Estimates, from a fitted model

Columns: ML-estimated phonon thermal conductivity [W/(m K)]; ML-estimated coefficient of linear thermal expansion [ppm/K]; ML-estimated thermal conductivity k [W/mK]
GeGa3SbTe7, 0.9 13 0.73
CdSb2Se (space group Im-3), 1.0 14 1.4
TmCa2Sb2, 2.8 14 4.8
CoLiAs, 5.1 19 10
Cu0.46Ag0.54InTe2, 2.0 8 1.8
NbFeSn, 6.1 10 8.0
Nb5Ge4Pd4, 4.4 10 7.5
Sb6RuS, 1.3 13 1.5
Mn3PrP3, 5.1 14 3.0
CeFe4Ge12, 2.5 14 2.8
ordered Ga0.875Al0.125P, 41 5.0 27
CoP2.5N0.5, 30 6.8 21
SiAlSe2 (space group I4/mcm), 7.7 12 5.4
HgSeBr, 0.50 28 0.49
Mg2SrAs2, 5.8 14 5.8
SnCrTe3, 1.5 13 1.2
SnScCa, 4.2 14 2.6
CoSn2Te, 2.5 13 14
Ba3SiP, 0.8 15 0.67
SrCu2Te2, 1.0 17 1.1
Ba2Sb2TeP7I2, 1.2 15 0.9
GaCdAgS3, 1.5 5.4 0.9
Hf3As3Pd4, 2.4 12 2.7
Nb0.86Co0.25Os0.75Sb, 5.1 7.2 5.1